La4Mn3Rh13B4 [Amm2] by ML-r2SCAN meta-GGA → largest atomic moment 3.9 μB
Ra₂ErO₃F [P-4b2] by ML-r2SCAN shifted to the HSE06 gap → refractive index at 589 nm (across c) 1.91
Al2S [P63/mmc] by ML-r2SCAN meta-GGA → transverse sound speed 3.63 km/s
MnZnLa₂ [Fddd] by ML-r2SCAN+rVV10 → magnetisation 0.012 T
SrPd₇Ge₂ [I4/mmm] by ML-r2SCAN meta-GGA → cohesive energy 4.31 eV/atom
Sc₄CoCu [P4/mmm] by ML-r2SCAN meta-GGA → spin polarisation at Fermi level 28 %
La6Lu5Ge [Cmmm] by ML-r2SCAN meta-GGA → resistivity times mean free path 25.2 ×10⁻¹⁶ Ω m²
MgAs₃O₉ [C2/c] by ML-r2SCAN+U → density 3.67 g/cm³
Ca₃Mg₃IrMoSn [P-6] by ML-r2SCAN meta-GGA → elastic constant (C44) 38.0 GPa
Au2InAlTe4 [I222] by ML-r2SCAN meta-GGA → hole density of states mass 0.76 m_e
Ta(110) on a rock salt-structured KBr(001) substrate by ML-r2SCAN+rVV10 (remark: this method failed a lab check) → work of adhesion (at most twice the metal's surface energy) 0.426 J/m²
Al2W3O12 [R-3] by ML-r2SCAN+U → hole mass (in the ab plane) 8.6 m_e